1. MgBeTe2 (I-42d): ML-r2SCAN+rVV10 and r2SCAN thin-film piezo coefficient e31f (max.) 0.073 C/m2
2. Ag1 As1 Se4 Si1 (P1): ML-r2SCAN meta-GGA thin-film piezo coefficient e31f (max.) 0.305 C/m2
3. BaAg2GeSe3S (P1): ML-r2SCAN+rVV10 and r2SCAN thin-film piezo coefficient e31f (max.) 0.236 C/m2
4. Ba1 Bi1 (P-62m): ML-r2SCAN+rVV10 and r2SCAN thin-film piezo coefficient e31f (max.) 0.070 C/m2
5. Cd2 O1 S1 (I-42d): ML-r2SCAN meta-GGA thin-film piezo coefficient e31f (max.) 0.70 C/m2
6. Cr2 O9 Sr3 Ti1 (C2): ML-r2SCAN+U and HSE06 thin-film piezo coefficient e31f (max.) 0.95 C/m2
7. Ca1 O5 Zn4 (P3m1): ML-r2SCAN meta-GGA thin-film piezo coefficient e31f (max.) 1.57 C/m2
8. Ca2BeGe2O7 (P-421m): ML-r2SCAN meta-GGA thin-film piezo coefficient e31f (max.) 0.356 C/m2
9. ordered Cd$_{0.75}$Mg$_{0.25}$Te (P-43m): ML-r2SCAN+rVV10 and r2SCAN thin-film piezo coefficient e31f (max.) 0.103 C/m2
10. MnSnTi2O6 (P1): ML-PBEsol+U thin-film piezo coefficient e31f (max.) 1.81 C/m2
11. B3 Cl3 Cs2 Ni1 O11 (Pc): ML-r2SCAN meta-GGA thin-film piezo coefficient e31f (max.) 0.188 C/m2
12. Cd1 Mg3 S16 Zn12 (I-43m): ML-r2SCAN and HSE06 thin-film piezo coefficient e31f (max.) 0.147 C/m2
13. SO3 (Pna21): ML-r2SCAN meta-GGA thin-film piezo coefficient e31f (max.) 0.177 C/m2
14. La3 S7 Sc1 V1 (P6$_{3}$): ML-r2SCAN and HSE06 thin-film piezo coefficient e31f (max.) 0.92 C/m2
15. F35 Ga6 In9 Mo5 (P1): ML-r2SCAN+rVV10 and r2SCAN thin-film piezo coefficient e31f (max.) 0.37 C/m2
16. Mo1 O15 P3 V1 Zn2 (P-42m): ML-r2SCAN and HSE06 thin-film piezo coefficient e31f (max.) 0.39 C/m2
17. La1 N3 W1 (Ama2): ML-r2SCAN meta-GGA thin-film piezo coefficient e31f (max.) 1.36 C/m2
18. O3 Sr1 (Aea2): ML-r2SCAN meta-GGA thin-film piezo coefficient e31f (max.) 0.95 C/m2
19. Ag2 Ba1 Co1 O10 Te1 W1 (P312): ML-r2SCAN meta-GGA thin-film piezo coefficient e31f (max.) 0.44 C/m2
20. Ga4SeO7 (Pna21): ML-r2SCAN meta-GGA thin-film piezo coefficient e31f (max.) 0.51 C/m2
21. Gd4 La1 O12 Y3 (Pm): ML-r2SCAN meta-GGA thin-film piezo coefficient e31f (max.) 0.297 C/m2
22. BaFeMoSe5O5 (P4): ML-r2SCAN+U and PBEsol+U thin-film piezo coefficient e31f (max.) 0.312 C/m2
23. B3 Ba3 H30 K1 Re2 (P6$_{3}$mc): ML-r2SCAN meta-GGA thin-film piezo coefficient e31f (max.) 0.124 C/m2
24. Ca7 Mg1 S8 Se8 Zn8 (P2$_{1}$): ML-r2SCAN meta-GGA thin-film piezo coefficient e31f (max.) 0.266 C/m2